Machine-learning estimates, not calculations

theta-alumina, complex formed by a S substitutional on O and a S substitutional on O (SO–SO) by surrogate HSE06 → pairing energy for S_{O}× + S_{O}× -> (S_{O}-S_{O})× (positive = bound) 0.12 eV